Estimated by a model fitted to DFT

Formula; Theory; Work of separation per unit area [J/m²]
film of NdPt2(111) (Fd-3m) on Cu3Au(111) (Pm-3m); ML-r²SCAN+rVV10; 3
Pnma TiB(101) on P-6m2 MoP(10-11); ML-r²SCAN+rVV10; 4.1